Cd (0001)/BaF2 (111) stack
functional: ML-r2SCAN+rVV10 with HSE06 band edges
Φ_Bn: 3.18 eV

Rh (111)/NbN (001) stack
functional: ML-r2SCAN+rVV10
remark: this method failed a lab check
ideal work of separation: 3.51 J/m2

Ce2Ga3Te10Se5 (space group P-4, no. 81), at T = 300 K
functional: ML-r2SCAN+rVV10
lattice contribution to thermal conductivity in the isotopically pure limit: 0.81 W/(m K)

ZnF2·4H2O (space group Pca21, no. 29)
functional: ML-hybrid DFT (HSE06)
estimated bandgap: 6.75 eV

CsCl4 (space group P21/c), (100) surface, from the bulk band edges
functional: ML-hybrid DFT (HSE06)
E_vac − E_VBM: 7.16 eV

CaMoO4 (space group Pbcn)
functional: ML-hybrid DFT (HSE06)
ion-clamped dielectric constant: 3.52

glassy Si0.69Al0.16La0.15O1.845
functional: ML-DFT (r2SCAN)
remark: a learned potential made the glass
estimated band gap E_g including band-tail states: 4.40 eV

MgB7 (001) (Imma) on top of NaAlF4 (010) (Cmcm)
functional: ML-r2SCAN+rVV10
remark: this method failed a lab check
ideal work of separation: 0.40 J/m2

cesium rubidium sodium arsenide Cs4RbNaAs2 (space group P-6m2, no. 187)
functional: ML-r2SCANh
ion-clamped dielectric constant: 5.83

Y-Pd-Sn compound YPd2Sn (space group Pnma, no. 62), palladium interstitial migration, path: the easiest
functional: ML-r2SCAN on a learned potential's paths
diffusion energy barrier: 0.42 eV

cesium uranium oxide Cs2UO4 (space group I4/mmm, no. 139), (001)-oriented surface
functional: ML-DFT (r2SCAN)
E_vac − E_VBM: 3.42 eV

ZnSe0.6875Te0.3125/In0.0625Al0.3125Ga0.625P on GaAs(001)
functional: ML-HSE06 + SOC
remark: this method failed a lab check
conduction band offset E_c(In0.0625Al0.3125Ga0.625P) − E_c(ZnSe0.6875Te0.3125): -0.13 eV